Surrogate-model predictions (not simulated directly)

Within ML-DFT (r2SCAN), MgRh₃Al₂ (P4/mmm, No. 123) is found to have an intensity reflection coefficient at 550 nm of 51.6 %.
Within ML-DFT (r2SCAN), ThC (Fm-3m) is found to have an intensity reflection coefficient at 550 nm of 37.5 %.
Within ML-DFT (r2SCAN), V₂NbSi₂ (P4/mbm, No. 127) is found to have an intensity reflection coefficient at 550 nm of 51.1 %.
Within ML-DFT (r2SCAN), Ca₂ZnIrPd₄ (R3̄m, No. 166) is found to have an intensity reflection coefficient at 550 nm of 57.5 %.
MgMn₂NbSnPd (I4/mmm, No. 139) was studied in ML-DFT (r2SCAN), where its intensity reflection coefficient at 550 nm equals 52.2 %.
Within ML-DFT (r2SCAN), Pd3AgZn4 (Pmmm) is found to have an intensity reflection coefficient at 550 nm of 62.2 %.
Os₂GaGe (Pmmn, No. 59) was studied in ML-DFT (r2SCAN), where its intensity reflection coefficient at 550 nm equals 43.3 %.
TaV₄N₅ (P6̄m2, No. 187) was studied in ML-DFT (r2SCAN), where its intensity reflection coefficient at 550 nm equals 51.2 %.
CaNb (P4/nmm, No. 129) was studied in ML-DFT (r2SCAN), where its intensity reflection coefficient at 550 nm equals 56.1 %.
ScPd₂ (Fd3̄m, No. 227) was studied in ML-DFT (r2SCAN), where its intensity reflection coefficient at 550 nm equals 62.3 %.
SmMn2PtRh (I4/mmm) was studied in ML-DFT (r2SCAN), where its intensity reflection coefficient at 550 nm equals 52.6 %.
KIn₂Se₂ (I4/mmm, No. 139) was studied in ML-DFT (r2SCAN), where its intensity reflection coefficient at 550 nm equals 25.0 %.
Ca3P4Pd7Pt5 (I41/amd) was studied in ML-DFT (r2SCAN), where its intensity reflection coefficient at 550 nm equals 51.1 %.
Within ML-DFT (r2SCAN), Sr₂Mg₇Ga₆Pd (C2/m, No. 12) is found to have an intensity reflection coefficient at 550 nm of 61.5 %.
La3Ir2In3 (Cmcm) was studied in ML-DFT (r2SCAN), where its intensity reflection coefficient at 550 nm equals 49.8 %.
Within ML-DFT (r2SCAN), La₂Pt₃GaGe₄ (P4̄m2, No. 115) is found to have an intensity reflection coefficient at 550 nm of 49.7 %.
SrY₅Ga₅Ag₂Sn₂ (F222, No. 22) was studied in ML-DFT (r2SCAN), where its intensity reflection coefficient at 550 nm equals 50.9 %.
Within ML-DFT (r2SCAN), ScZrSi₄ (Amm2, No. 38) is found to have an intensity reflection coefficient at 550 nm of 52.1 %.
Ca₂ZnAl₇ (P4̄m2, No. 115) was studied in ML-DFT (r2SCAN), where its intensity reflection coefficient at 550 nm equals 61.6 %.
Ir₂CoSi (Cmcm, No. 63) was studied in ML-DFT (r2SCAN), where its intensity reflection coefficient at 550 nm equals 51.4 %.
Within ML-DFT (r2SCAN), La₂Pt₃As₅ (Ibam, No. 72) is found to have an intensity reflection coefficient at 550 nm of 45.3 %.
Within ML-DFT (r2SCAN), LaYInSi (Amm2) is found to have an intensity reflection coefficient at 550 nm of 46.2 %.
Within ML-DFT (r2SCAN), Ti2CuN (Pmmn) is found to have an intensity reflection coefficient at 550 nm of 51.1 %.
LiMnCu₆ (Fm3̄m, No. 225) was studied in ML-DFT (r2SCAN), where its intensity reflection coefficient at 550 nm equals 61.6 %.
Within ML-r2SCAN+rVV10, Ge₃Te₂Se (Immm, No. 71) is found to have an intensity reflection coefficient at 550 nm of 76.1 %.
ScMg₂Si₂ (P4/mbm, No. 127) was studied in ML-DFT (r2SCAN), where its intensity reflection coefficient at 550 nm equals 50.1 %.
Within ML-DFT (r2SCAN), YSc₂GePd₄Au₄ (C2/m, No. 12) is found to have an intensity reflection coefficient at 550 nm of 49.4 %.
Within ML-DFT (r2SCAN), CaHoPt (Pm-3m) is found to have an intensity reflection coefficient at 550 nm of 59.3 %.
Within ML-DFT (r2SCAN), LaPd4Ga2 (I4/mmm) is found to have an intensity reflection coefficient at 550 nm of 51.1 %.
Tm₅Zn₄InAu₄ (P1, No. 1) was studied in ML-DFT (r2SCAN), where its intensity reflection coefficient at 550 nm equals 56.8 %.
Within ML-DFT (r2SCAN), Cr5Al2C3 (R-3m) is found to have an intensity reflection coefficient at 550 nm of 46.7 %.
Sr7In2Ga8Sn6Pt8Au3 (P-4m2) was studied in ML-DFT (r2SCAN), where its intensity reflection coefficient at 550 nm equals 58.7 %.